Machine-learning estimates for materials that may not exist:

ML-r²SCAN predicts that Sn₃Cu₃Mg₂Ge₂F₃₀ (P1̄, triclinic) (at a temperature of 300 K) has a percentage contribution of tunneling to thermal conductivity of 28.
ML-r²SCAN gives barium rhodium fluoride (Ba₂RhF₇) (P2₁/c, monoclinic) (at a temperature of 300 K) a percentage contribution of tunneling to thermal conductivity of 32.
ML-r²SCAN predicts that BaMg2Ga2N4 (Cm) (at 300 K) has a percentage contribution of tunneling to thermal conductivity of 3.
ML-r²SCAN+rVV10 predicts that CdZn₂Hf₂Te₄O₃ (C2/c, monoclinic) (at a temperature of 300 K) has a percentage contribution of tunneling to thermal conductivity of 9.
ML-r²SCAN gives SrGa12O19 (P63mc) (at 300 K) a percentage contribution of tunneling to thermal conductivity of 40.
ML-r²SCAN+rVV10 predicts that manganese platinum sulfide (Mn₃PtS₈) (R3̄m, rhombohedral) (at a temperature of 300 K) has a percentage contribution of tunneling to thermal conductivity of 1.
ML-r²SCAN+U gives barium manganese iron oxide (BaMnFe₄O₈) (R3m, rhombohedral) (at a temperature of 300 K) a percentage contribution of tunneling to thermal conductivity of 11.
ML-r²SCAN predicts that LiAgF4 (I4/mcm) (at 300 K) has a percentage contribution of tunneling to thermal conductivity of 17.
ML-r²SCAN gives Nd2SiO4Se (Pbcm) (at 300 K) a percentage contribution of tunneling to thermal conductivity of 11.
ML-r²SCAN+rVV10 predicts that Sc₃BSe₆ (P3̄, trigonal) (at a temperature of 300 K) has a percentage contribution of tunneling to thermal conductivity of 8.
ML-r²SCAN+rVV10 gives Ag₂Cu₃Co₅P₁₀Se₃₀ (Immm, orthorhombic) (at a temperature of 300 K) a percentage contribution of tunneling to thermal conductivity of 24.
ML-r²SCAN gives SrAlH5 (Pbcm) (at 300 K) a percentage contribution of tunneling to thermal conductivity of 7.
ML-r²SCAN+rVV10 predicts that UHgSbTe (R3m, rhombohedral) (at a temperature of 300 K) has a percentage contribution of tunneling to thermal conductivity of 6.
ML-r²SCAN gives strontium copper oxide (SrCu₂O₃) (Cmmm, orthorhombic) (at a temperature of 300 K) a percentage contribution of tunneling to thermal conductivity of 4.
ML-r²SCAN gives InAl2N3 (Cmc21) (at 300 K) a percentage contribution of tunneling to thermal conductivity of 0.
ML-r²SCAN+U predicts that MnLiSi₂O₆ (C2/c, monoclinic) (at a temperature of 300 K) has a percentage contribution of tunneling to thermal conductivity of 10.